Task: estimate the ML-r2SCAN meta-GGA result for NbNi2ZnGe2 (niobium nickel zinc germanide) [P-42m, tetragonal].
Answer: rms Fermi velocity 3.97 ×10⁵ m/s

Task: estimate the ML-r2SCAN meta-GGA result for Rb2Na4Sr2MgSi [Amm2, orthorhombic].
Answer: rms Fermi velocity 3.94 ×10⁵ m/s

Q: What does ML-r²SCAN+rVV10 give for YNiTiS5 (yttrium nickel titanium sulfide) [C2/m, monoclinic]?
A: The rms Fermi velocity is 2.90 ×10⁵ m/s.

Task: estimate the ML-r2SCAN meta-GGA result for Sr2RhPd3Sb4 (strontium rhodium palladium antimonide) [P-4m2, tetragonal].
Answer: rms Fermi velocity 5.22 ×10⁵ m/s

Task: estimate the ML-r2SCAN meta-GGA result for the Y-Ag-Zn compound Y2AgZn2 [P4/mbm, tetragonal].
Answer: rms Fermi velocity 3.89 ×10⁵ m/s

Q: What does ML-r2SCAN meta-GGA give for the La-Mg-Sn compound LaMg2Sn2 [P4/mmm, tetragonal]?
A: The rms Fermi velocity is 6.62 ×10⁵ m/s.

Q: What does ML-r²SCAN+rVV10 give for In4SiTc4 [I4/m, tetragonal]?
A: The rms Fermi velocity is 3.14 ×10⁵ m/s.

Q: What does ML-r2SCAN meta-GGA give for the Sr-Cu-Zn compound Sr2Cu2Zn3 [C2/m, monoclinic]?
A: The rms Fermi velocity is 5.98 ×10⁵ m/s.

Q: What does ML-r2SCAN meta-GGA give for ZrTiV6As16 (zirconium titanium vanadium arsenide) [C222, orthorhombic]?
A: The rms Fermi velocity is 2.85 ×10⁵ m/s.

Task: estimate the ML-r2SCAN meta-GGA result for Ti2Ir4CaSb3 (titanium iridium calcium antimonide) [P-4m2, tetragonal].
Answer: rms Fermi velocity 2.45 ×10⁵ m/s

Q: What does ML-r²SCAN+rVV10 give for Y8GeTe3Se3 [R-3m, rhombohedral]?
A: The rms Fermi velocity is 3.66 ×10⁵ m/s.

Q: What does ML-r2SCAN meta-GGA give for the Sc-Al compound Sc2Al3 [P2/c, monoclinic]?
A: The rms Fermi velocity is 3.26 ×10⁵ m/s.

Task: estimate the ML-r2SCAN meta-GGA result for CdSiRh [Cccm, orthorhombic].
Answer: rms Fermi velocity 7.64 ×10⁵ m/s

Task: estimate the ML-r2SCAN meta-GGA result for Sc2TiGa5Ir3Au [Pmmm, orthorhombic].
Answer: rms Fermi velocity 4.27 ×10⁵ m/s

Task: estimate the ML-r2SCAN meta-GGA result for Ni5RuAl6 [Cmmm].
Answer: rms Fermi velocity 5.00 ×10⁵ m/s

Q: What does ML-r2SCAN meta-GGA give for Ca2Ir4AuAs3 (calcium iridium gold arsenide) [P-4m2, tetragonal]?
A: The rms Fermi velocity is 4.34 ×10⁵ m/s.